Read every value below as a machine-learned estimate of what the stated method would give, not as a calculation or measurement. Some random noise has been added.

Estimated r2SCAN segregation energy (dopant energy at the best interface site minus that inside the semiconductor) for Al at an interstitial site at the interface of Si(001) with an overlayer of amorphous Hf2La2O7 (remark: an idealized interface; a learned potential made the glass): -3.5 eV.
Based on estimated r2SCAN, the segregation energy for ScPt3 on Si(111) with H at an interstitial site at the interface (remark: an idealized interface) is estimated at -1.1 eV.
For a system consisting of F at an interstitial site at the plane of contact between Hf5Ge3 and SiGe(001) (remark: an idealized interface), the estimated r2SCAN interface segregation energy (referenced to the dopant inside the semiconductor, negative if the best interface site attracts it) is about -1.3 eV.
Method: estimated r2SCAN; property: best-site segregation energy; structure: a single Bi atom replacing Si at the SiGe3(001) face beneath a layer of amorphous Y0.8Ta0.2O1.7 (remark: an idealized interface; a learned potential made the glass); value: -0.3 eV.
The entry for substitutional P located at the Si(111)/Mo3Ge boundary (remark: an idealized interface) records the estimated r2SCAN dopant segregation energy (best interface site relative to the semiconductor interior, negative if the interface is preferred) as -0.80 eV.
According to estimated r2SCAN, the energy of segregation (dopant at the optimal interface site minus dopant in the semiconductor) for Zn at a site normally held by Si at the boundary between Si(001) and a film of Cr (bcc) (remark: an idealized interface) equals -1.7 eV.
The interface segregation energy that estimated r2SCAN assigns to an interstitial Ni atom at the interface between Ti3Ir and Ge(111) (remark: an idealized interface) is -1.6 eV.
The best-site segregation energy that estimated r2SCAN assigns to Se substituting for Si at the amorphous Al2Mg2O5/Si(001) interface (remark: an idealized interface; a learned potential made the glass) is -0.88 eV.
Estimated r2SCAN predicts the dopant segregation energy (positive if the dopant prefers the semiconductor interior to every interface site) for an extra Ta atom between lattice sites at the Ge(110) face beneath a layer of Mo3Ge (A15) (remark: an idealized interface) to be -3.4 eV.
If you need the interface segregation energy (lowest-energy interface site minus semiconductor bulk site) for vanadium at an interstitial site at the interface of NbN on Si(001) (remark: an idealized interface), estimated r2SCAN gives -2.7 eV.
If estimated r2SCAN is used for N on a host lattice site sitting between the Zn film and the Ge(001) surface (remark: an idealized interface), the resulting segregation energy (final minus initial energy as the dopant leaves the semiconductor interior for the best interface site) is about -2.2 eV.
The estimated r2SCAN functional places the interface segregation energy (referenced to the dopant inside the semiconductor, negative if the best interface site attracts it) for Zn substituting for Ge in the interfacial region of NiAs2/Ge(001) (remark: an idealized interface) at -0.9 eV.
Evaluating the interfacial segregation energy (energy at the preferred interface site, taking the semiconductor interior as zero) for one O atom in an interstitial position at the plane of contact between amorphous Sn0.6Zn0.4O1.6 and Si(001) (remark: an idealized interface; a learned potential made the glass) with estimated r2SCAN gives about -1.6 eV.
With the estimated r2SCAN functional, the bulk-to-interface transfer energy (dopant energy at the best interface site minus that in the semiconductor) for the Ni3Ge/SiGe(001) interface with C occupying one Si site (remark: an idealized interface) works out to -0.3 eV.
Note that the estimated r2SCAN interfacial segregation energy (energy at the preferred interface site, taking the semiconductor interior as zero) for PtGe2 on Si(110) with the Mo_i defect at the interface (remark: an idealized interface) is -2.0 eV.
Estimated r2SCAN predicts the dopant segregation energy (positive if the dopant prefers the semiconductor interior to every interface site) for substitutional B on the Si site in the interfacial region of Pt (fcc)/Si(001) (remark: an idealized interface) to be -0.5 eV.
